Surrogate-model predictions

| compound | functional | remark | ideal work of separation (W_sep) [J m⁻²] |
|---|---|---|---|
| Cmcm BaPd(010) on I4/mmm ZrAl3(001) | estimated r2SCAN+rVV10 | - | 1.26 |
| P4/mmm FePt(100) on P63/mmc NiSb(10-11) | estimated r2SCAN+rVV10 | - | 3.67 |
| hexagonal Zr(0001) deposited on hexagonal Tm(10-11) | estimated r2SCAN+rVV10 | - | 2.83 |
| Pm-3m NdZn(100) on Fd-3m Ca2Nb2O7(110) | estimated r2SCAN+rVV10 | this method failed a lab check: work of separation | 1.7 |
| monoclinic Ta6S(100) deposited on orthorhombic PbO(100) | estimated r2SCAN+rVV10 | this method failed a lab check: work of separation | 1.03 |
| P-43m Cu3NbSe4(110) on Pnma LaFeO3(100) | estimated r2SCAN+rVV10 | - | 0.85 |
| tetragonal Ti2N(110) deposited on tetragonal NbO2(100) | estimated r2SCAN+rVV10 | this method failed a lab check: work of separation | 4.14 |
| tetragonal FeNi(001) deposited on L12 CuAu3(111) | estimated r2SCAN+rVV10 | - | 3.51 |
| P3221 SiO2(10-10) on Cmc21 Si2N2O(100) | estimated r2SCAN+rVV10 | - | 5.62 |
| cubic YMg(110) deposited on cubic SrO(100) | estimated r2SCAN+rVV10 | this method failed a lab check: work of separation | 1.01 |
| Fd-3m LaMg2(100) on Fm-3m Cu(100) | estimated r2SCAN+rVV10 | - | 2.33 |
| trigonal Ta2C(01-11) deposited on tetragonal Sn(101) | estimated r2SCAN+rVV10 | - | 2.36 |
| cubic HoTl(111) deposited on tetragonal Zr2Ni(110) | estimated r2SCAN+rVV10 | - | 3.14 |
| tetragonal CuInSe2(101) deposited on cubic Ge(111) | estimated r2SCAN+rVV10 | - | 1.16 |
| P-3m1 TiSe2(0001) on R-3m Ba3P2O8(0001) | estimated r2SCAN+rVV10 | this method failed a lab check: work of separation | 0.3 |
| fcc Al(100) deposited on monoclinic ZrSe3(001) | estimated r2SCAN+rVV10 | this method failed a lab check: work of separation | 0.68 |
| cubic HfN(100) deposited on L10 NbIr(101) | estimated r2SCAN+rVV10 | - | 3.06 |
| P6/mmm NbB2(10-11) on C2/m TaAs2(20-1) | estimated r2SCAN+rVV10 | - | 1.89 |
| kagome CoSn(10-10) deposited on B2 TiRe(110) | estimated r2SCAN+rVV10 | - | 3.9 |
| Pnma GeS(100) on Fm-3m SnF3(100) | estimated r2SCAN+rVV10 | - | 0.19 |
| orthorhombic NiSi(001) deposited on CsCl-type NdZn(100) | estimated r2SCAN+rVV10 | - | 3.09 |
| monoclinic Ni5Ge3(100) deposited on tetragonal MoSi2(001) | estimated r2SCAN+rVV10 | - | 3.94 |
| fcc Pt(110) deposited on fluorite CaF2(111) | estimated r2SCAN+rVV10 | this method failed a lab check: work of separation | 0.49 |
| cubic YB6(111) deposited on cubic K2PdCl6(111) | estimated r2SCAN+rVV10 | this method failed a lab check: work of separation | 0.9 |